formula & symmetry & case & theory & remark & result \\
\hline
Pb(111) on BaF$_2$(111) (fluorite type) & - & - & ML-r²SCAN+rVV10 with HSE06 band edges & - & n-type Schottky barrier 3.37 eV \\
Li$_6$BAs$_2$PO$_8$ & Pm & - & ML-r²SCAN & - & bulk modulus B$_0$ 67 GPa \\
Ag$_2$SeO$_3$ (silver selenite) & P2$_1$/c & substitutional gold on the oxygen site (Au$_\text{O}$) & ML-r²SCAN with HSE06 band edges & further charges may be stable & trap level E$_t$ − E$_v$ (+1/0) 1.35 eV \\
Pt3Te2 & P-421m & - & ML-r²SCAN & - & estimated E$_{gap}$ 0.00 eV \\
(001)-oriented Mg$_3$Al$_2$N$_4$ surface & P2$_1$/c & from the bulk band edges & ML-HSE & - & ionization energy 5.03 eV \\
Pb2ZnSi2O7 & P42/mnm & - & ML-r²SCAN+U & - & effective mass of electrons 0.70 m_0 \\
ZrScVN & P$\bar{3}$m1 & - & ML-PBEsol with spin–orbit coupling & - & resistivity ρ at 300 K 95 micro-ohm cm \\
LaCu$_2$Al & R$\bar{3}$m & - & ML-r²SCAN & - & formation energy from the elements -0.31 eV per atom \\
a-Ag$_{0.36}$Ge$_{0.3}$Sb$_{0.14}$Te$_{0.2}$ & - & - & ML-r²SCAN+rVV10 & a learned potential made the glass & mass density (ρ) 7.01 g/cc \\
(100)-oriented LaCrTe$_3$ surface & Pnma & from the bulk band edges & ML-HSE & - & ionization energy 4.84 eV \\
a-Si$_{0.7}$P$_{0.3}$O$_{1.84}$N$_{0.2}$–Ge interface & - & - & ML-r²SCAN with hybrid band edges, after melting in r²SCAN & this method failed a lab check & electron tunneling barrier 4.32 eV \\
bilayer MgCl2 (group 164) & - & - & ML-r²SCAN+rVV10 & this method failed a lab check & energy per unit area required to separate the layers 0.168 J/m^2 \\
a-SiO$_2$/(Nb,B)O$_x$/a-HfO$_2$ (Nb:B = 75:25 in the interlayer) & - & - & ML-r²SCAN & a learned potential made the glass; this method failed a lab check; the HfO2 is largely crystalline & threshold-voltage change (ΔV$_{TH}$) -0.222 V \\
Zn$_2$BeO$_3$ & Imm2 & substitutional nitrogen on the oxygen site (N$_\text{O}$), in the growth regime where the defect forms most readily & ML-r²SCAN with HSE06 band edges & further charges may be stable & formation energy with the Fermi level at midgap 2.41 eV \\
CaV2P3 & Immm & - & ML-r²SCAN & - & formation energy from the elements -0.92 eV per atom \\
Ti$_9$Te$_2$S$_{15}$O$_7$ & Cm & - & ML-HSE06 with spin-orbit coupling where it matters, over all directions & - & effective mass of electrons 1.39 m_0 \\
Td-WTe$_2$/1L-HfS$_2$ junction & - & - & ML-r²SCAN+rVV10 & - & unrelaxed work of separation W$_{sep}$ 0.25 J/m^2 \\
LaBe$_3$P$_3$ & P6$_3$/m & - & ML-r²SCAN & - & m$_h$ 0.41 m_0 \\
amorphous SiO2/HfO2 with an oxide layer of 75% Ta and 25% Sm & - & - & ML-r²SCAN & a learned potential made the glass; this method failed a lab check; the HfO2 is largely crystalline & threshold-voltage change (ΔV$_{TH}$) -0.194 V \\
CaAl$_2$TiO$_6$ & C2/c & - & ML-HSE & - & ε$_{inf}$ 3.10 \\
amorphous Ga5Se67Te28 & - & - & ML-r²SCAN with HSE06's shift & a learned potential made the glass; this method failed a lab check & estimated Tauc optical gap 0.89 eV \\
InSnSe$_3$ & R$\bar{3}$ & - & ML-HSE & - & estimated E$_{gap}$ 0.76 eV \\
monolayer WSe2 on MoSi2(110) & - & - & ML-r²SCAN+rVV10 & - & unrelaxed work of separation W$_{sep}$ 0.63 J/m^2 \\
Ta$_2$MnV$_4$Rh & P4/mmm & - & ML-r²SCAN & - & formation energy from the elements -0.21 eV per atom \\
amorphous silicon titanium yttrium oxynitride (Ti/(Si+Ti+Y) = 0.28, Y/(Si+Ti+Y) = 0.13, N/(N+O) = 0.16) & - & - & an ML model of a learned potential & - & mass density (ρ) 3.20 g/cc \\
Rb$_{14}$Mg$_2$Bi$_3$F$_9$ & P2$_1$ & - & ML-HSE & - & estimated E$_{gap}$ 1.58 eV \\
cubic CsPbBr$_3$(100)/defect chalcopyrite ZnIn$_2$Se$_4$(100) & - & - & ML-r²SCAN+rVV10 & this method failed a lab check & work per unit area to separate the interface into two free surfaces 0.30 J/m^2 \\
Ir(111) on Ga$_2$O$_3$(100) (β-gallia structure) & - & - & ML-r²SCAN+rVV10 with HSE06 band edges & - & n-type Schottky barrier 0.96 eV \\
KSbO$_2$ & Cc & substitutional vanadium on the antimony site & ML-HSE & further charges may be stable & trap level E$_t$ − E$_v$ (+1/0) 1.22 eV \\
CrCu$_2$S$_4$ bilayer & - & - & ML-r²SCAN+rVV10 & this method failed a lab check & energy per unit area required to separate the layers 0.321 J/m^2 \\
(10$\bar{1}$0)-oriented Cr$_9$GaGe$_2$ surface & P6$_3$/mmc & - & ML-RPBE & - & O adsorption energy (RPBE) -1.29 eV \\
In0.25Ga0.75As/MgS0.875Se0.125 on Cd0.875Mg0.125S(001) & - & - & ML-HSE06 with spin–orbit coupling & this method failed a lab check & valence band offset of In$_{0.25}$Ga$_{0.75}$As with respect to MgS$_{0.875}$Se$_{0.125}$ 2.19 eV \\